a-Si0.9Sc0.1O1.95 on WSe2 monolayer was studied in ML-r2SCAN with hybrid band edges (remark: a learned potential made the glass; this method failed a lab check), where its electron barrier height equals 2.28 eV. amorphous GaDyO3 on SiGe was studied in ML-r2SCAN with hybrid band edges (remark: a learned potential made the glass; this method failed a lab check; 4f levels left out), where its electron barrier height equals 1.13 eV. a-Sb0.6La0.4O1.8N0.2 on SiGe was studied in ML-r2SCAN with hybrid band edges (remark: a learned potential made the glass; this method failed a lab check), where its electron barrier height equals 1.11 eV. a-Lu0.6Nd0.4O1.5 on MoS2 monolayer was studied in ML-r2SCAN with hybrid band edges (remark: a learned potential made the glass; this method failed a lab check; 4f levels left out), where its electron barrier height equals 3.45 eV. a-Al0.5Ta0.5O1.22N0.52 on Si was studied in ML-r2SCAN with hybrid band edges (remark: a learned potential made the glass; this method failed a lab check), where its electron barrier height equals 0.45 eV. a-Si0.6Al0.4O1.54P0.17 on 4H-SiC was studied in ML-r2SCAN with hybrid band edges (remark: a learned potential made the glass; this method failed a lab check), where its electron barrier height equals 2.41 eV. Within ML-r2SCAN with hybrid band edges, a-Nb0.6Dy0.4O2.1 on 4H-SiC (remark: a learned potential made the glass; this method failed a lab check; 4f levels left out) is found to have an electron barrier height of -0.26 eV. Within ML-r2SCAN with hybrid band edges, a-Lu2O3 on WS2 monolayer (remark: a learned potential made the glass; this method failed a lab check) is found to have an electron barrier height of 2.80 eV. Within ML-r2SCAN with hybrid band edges, a-Lu0.7La0.3O1.09N0.27 on GaN (remark: a learned potential made the glass; this method failed a lab check) is found to have an electron barrier height of 1.09 eV. Within ML-r2SCAN with hybrid band edges, a-AlTaO4 on AlGaAs2 (remark: a learned potential made the glass; this method failed a lab check) is found to have an electron barrier height of 0.82 eV. a-Ta0.6Ba0.4O1.9 on 4H-SiC was studied in ML-r2SCAN with hybrid band edges (remark: a learned potential made the glass; this method failed a lab check), where its electron barrier height equals 0.43 eV. a-Al0.6Ti0.4O1.7 on 4H-SiC was studied in ML-r2SCAN with hybrid band edges (remark: a learned potential made the glass; this method failed a lab check), where its electron barrier height equals 0.12 eV.